Neural-network predictions for real and hypothetical materials (not first-principles results):

ML-r2SCAN+rVV10 predicts that a neutral In vacancy in Ti6In2S [P-62m] (In-rich) has a formation energy E_f of 2.94 eV.
ML-DFT (r2SCAN) gives an isolated Bi solute atom in Mo a heat of solution ΔH_sol from the pure element of 2.33 eV.
ML-DFT (r2SCAN) gives a crystalline gallium/amorphous alumina gate stack, interfacial oxygen 7 nm⁻² (remark: a learned potential made the glass) a rigid work of separation of 2.65 J/m2.
ML-DFT (r2SCAN) predicts that the (111) surface of Dy2Zr2Nb3 [Amm2] has a workfunction of 3.28 eV.
ML-r2SCAN+rVV10 with HSE06 band edges predicts that platinum(100) deposited on nickel oxide (100) (remark: this method failed a lab check) has a φBn of 2.93 eV.
ML-r2SCAN+rVV10 with HSE06 band edges gives scandium trialuminide (111) deposited on AlInP2(100) [zincblende (110)] (remark: this method failed a lab check) a φBn of 0.84 eV.
ML-DFT (r2SCAN) predicts that the (201) surface of WGe [P213] has a specific surface energy of 1.89 J/m2.
ML-DFT (r2SCAN) predicts that monoclinic Ca3Ni2Rh2As4 [Pm] has an E_f of -0.89 eV/atom.
ML-DFT (r2SCAN) predicts that the tetragonal Ni2N(1 0 0) surface [P4_2/mnm] has a specific surface energy of 1.38 J/m2.
ML-r2SCAN with hybrid band edges gives the indium antimonide/amorphous Zr0.3Ti0.7O2 interface (remark: a learned potential made the glass; this method failed a lab check) a conduction band offset (CBO, Ti0.7Zr0.3O2 minus InSb) of 1.89 eV.
ML-DFT (r2SCAN) gives tetragonal SrRu2O8 [I-4] a predicted band gap of 0.00 eV.
ML-hybrid DFT (HSE06) gives cubic Hg7Sb2O12 [I-43m] a predicted band gap of 1.27 eV.
ML-DFT (r2SCAN) predicts that the hexagonal Te2W3O15(21-30) surface [P6_3cm] has an IP of 8.17 eV.
ML-hybrid DFT (HSE06) gives triclinic C12H9BrMnN8 [P-1] a predicted band gap of 2.80 eV.
ML-r2SCANh gives monoclinic La2Ga4O9 [C2] a low-frequency dielectric constant of 15.6.
ML-DFT (r2SCAN) gives amorphous Si63Ta37 oxynitride with 27% N (remark: a learned potential made the glass) a predicted gap with tail states of 2.51 eV.
ML-DFT (r2SCAN) gives the tetragonal BeRu(1 0 0) surface [P4/mmm] a specific surface energy of 2.45 J/m2.
ML-DFT (r2SCAN) predicts that orthorhombic Cd4BeSi10O25 [Cmme] (remark: without LO-TO splitting) has a highest optical phonon frequency at Γ of 1262 cm^-1.
ML-DFT (r2SCAN) predicts that orthorhombic SrMo2P6O21 [Pnma] (remark: without LO-TO splitting) has a highest optical phonon frequency at Γ of 1321 cm^-1.
ML-r2SCAN+rVV10 gives C9H13NO3 [P-1] a predicted band gap of 3.55 eV.
ML-DFT (r2SCAN) predicts that Ir with C in solid solution (550 K) has a grain-boundary segregation free energy ΔG_seg of -1.22 eV.
ML-DFT (r2SCAN) gives monoclinic Ba2ZnWO6 [C2/c] an effective mass of electrons of 1.89 m₀.
ML-r2SCAN with HSE06 band edges gives a Ge-on-Cu antisite in monoclinic Cu2GeS3 [Cc] (in the growth regime where the defect forms most readily) (remark: further charges may be stable) a formation energy for EF in the middle of the band gap of 1.86 eV.
ML-DFT (r2SCAN) gives a neutral O vacancy defect in orthorhombic MgHf3O [Cmcm] (O-rich regime) a formation energy E_f of 6.05 eV.